Estimates for ideal, clean interfaces

orthorhombic titanium digermanide (010) deposited on cubic ceria(111); ML-predicted r2SCAN+rVV10 (remark: this method failed a lab check: work of separation); ideal work of separation 1.45 J m-2
cubic Ti3AlC(100) deposited on tetragonal TaRu(110); ML-predicted r2SCAN+rVV10; ideal work of separation 4.62 J m-2
tetragonal titanium aluminide (001) deposited on cubic zirconium carbide (100); ML-predicted r2SCAN+rVV10; ideal work of separation 3.39 J m-2
cubic aluminum(110) deposited on rhombohedral lanthanum aluminate (11-20); ML-predicted r2SCAN+rVV10 (remark: this method failed a lab check: work of separation); ideal work of separation 1.24 J m-2
Pm-3m ErMg(110) on Cmcm Ta3N5(001); ML-predicted r2SCAN+rVV10 (remark: this method failed a lab check: work of separation); ideal work of separation 3.28 J m-2
F-43m GaSb(111)A on R-3m SnSb2Te4(0001); ML-predicted r2SCAN+rVV10; ideal work of separation 0.37 J m-2
Pm-3m VIr3(100) on Im-3m W(100); ML-predicted r2SCAN+rVV10; ideal work of separation 6.27 J m-2
calcium(111) on top of B-terminated zirconium diboride (0001); ML-predicted r2SCAN+rVV10 (remark: this method has passed no lab check, and failed one on pairs that react); ideal work of separation 3.89 J m-2
cubic gold(100) deposited on cubic Co2FeAl(110); ML-predicted r2SCAN+rVV10; ideal work of separation 3.35 J m-2
I4/mmm SrGa4(101) on F-43m GaAs(100); ML-predicted r2SCAN+rVV10 (remark: this method failed a lab check: work of separation); ideal work of separation 1.45 J m-2
cubic scandium trialuminide (110) deposited on cubic cadmium telluride (110); ML-predicted r2SCAN+rVV10 (remark: this method failed a lab check: work of separation); ideal work of separation 1.11 J m-2
titanium disilicide (010) (Cmcm) deposited on tetragonal Gd2BiO2(001); ML-predicted r2SCAN+rVV10; ideal work of separation 2.54 J m-2
cubic LaCd(110) deposited on monoclinic alumina(100); ML-predicted r2SCAN+rVV10 (remark: this method failed a lab check: work of separation); ideal work of separation 0.87 J m-2
cubic V3Sn(111) deposited on hexagonal holmium(0001); ML-predicted r2SCAN+rVV10; ideal work of separation 3.32 J m-2
I41md NbAs(001) on Im-3m Mo(110); ML-predicted r2SCAN+rVV10; ideal work of separation 4.94 J m-2
tetragonal copper aluminum diselenide (110) deposited on rhombohedral NaTmS2(0001); ML-predicted r2SCAN+rVV10; ideal work of separation 0.29 J m-2
orthorhombic chromium tetraboride (100) deposited on cubic HfIr3(100); ML-predicted r2SCAN+rVV10; ideal work of separation 6.4 J m-2
tetragonal zinc silicon arsenide (110) deposited on cubic scandium fluoride (110); ML-predicted r2SCAN+rVV10; ideal work of separation 0.82 J m-2
cubic LaZn(110) deposited on orthorhombic Pt3Ge2(100); ML-predicted r2SCAN+rVV10; ideal work of separation 3.44 J m-2
cubic niobium monoxide (100) deposited on cubic dirhodium phosphide (110); ML-predicted r2SCAN+rVV10; ideal work of separation 3.64 J m-2
Fm-3m Co2MnSi(211) on Fm-3m Au(100); ML-predicted r2SCAN+rVV10; ideal work of separation 2.98 J m-2
barium(110) on top of Ga-terminated Ti2GaC(0001); ML-predicted r2SCAN+rVV10 (remark: this method has passed no lab check, and failed one on pairs that react); ideal work of separation 1.87 J m-2
orthorhombic Pt2Ge3(100) deposited on orthorhombic dicalcium silicide (100); ML-predicted r2SCAN+rVV10 (remark: this method failed a lab check: work of separation); ideal work of separation 2.28 J m-2
cubic nickel(111) deposited on cubic YIr2(111); ML-predicted r2SCAN+rVV10; ideal work of separation 3.54 J m-2